Estimated by a model fitted to DFT

surrogate hybrid DFT (HSE06) run on beta-Ga2O3 [C2/m], P on Ga's site next to interstitial vanadium (V, which isn't a vacancy) finished: E_bind (P_{Ga}[+2] + vanadiumᵢ[+2] ⇌ (P_{Ga}–vanadiumᵢ)[+4], positive means attraction) = -1.02 eV